H₁₁C₉Se₃N₆O₃ (P6₃mc, #186) by ML-r2SCAN+rVV10 → hole effective mass 5 m0
(0001)-oriented Al₄CrTi₇N₄ surface (P6₃mc, #186) by ML-r2SCAN → surface energy γ 2.2 J m⁻²
MoAlCa₂O₅ (Cc, #9) by ML-r2SCAN+U → hole effective mass 5 m0
W₅Si₃ (110) on MgAl₂C₂ (101̄1) by ML-r2SCAN+rVV10 (remark: this method failed a lab check) → work of separation (WoS) 2.4 J m⁻²
Th3Sb15As4Pt (P2) by ML-r2SCAN+rVV10 → bulk modulus K 66 GPa
AlAs₀.₆₂₅P₀.₃₇₅/MgS on a (001) In₀.₃₁₂₅Ga₀.₆₈₇₅P substrate by ML-HSE06 + SOC (remark: this method failed a lab check) → valence band step from MgS to AlAs₀.₆₂₅P₀.₃₇₅ 2.1 eV
K4FeTe3 (P-6m2) by an ML model of an optimally tuned hybrid with spin-orbit coupling → estimated energy gap 2.8 eV
amorphous B29Sr25Si25Ti21 oxide by ML-r2SCAN with HSE06's shift (remark: a learned potential made the glass; this method failed a lab check) → estimated optical band gap E_g from the Tauc plot 4.6 eV
amorphous S9Si10Te81 by ML-r2SCAN+D3 (remark: a learned potential made the glass) → estimated band gap excluding tail states 1.0 eV
(1 0 0)-oriented FeAg₄Ge₂Te₇ surface (C2, #5), from the bulk band edges by ML-HSE06 → ionization potential 5.2 eV
(1 0 0)-oriented Bi₃ScBa₃ surface (C2/m, #12) by an ML model of the study of adsorption in HSE06+D4 (starting from r2SCAN's structures) → adsorption energy ΔE_S calculated with HSE06+D4 -1.7 eV
LiIrIn2 (Fm-3m) by ML-r2SCAN+rVV10 → bulk modulus K 124 GPa
Ca₂PTe (R3̄m, #166) by ML-r2SCAN+rVV10, from the Fermi surface → mean intraband plasma frequency 3.0 eV
Pt(001) on TiO2(001) (anatase structure) by ML-r2SCAN+rVV10 with HSE06 band edges → Schottky barrier Φ_n 0.7 eV
FePaTe₇ (P1̄, #2) by ML-optB86b-vdW → ΔH_f -0.3 eV/atom
a-Te-S-As-Ga (18 at.% S, 15 at.% As and 14 at.% Ga, balance Te) by ML-HSE06 (remark: a learned potential made the glass) → estimated band gap excluding tail states 1.4 eV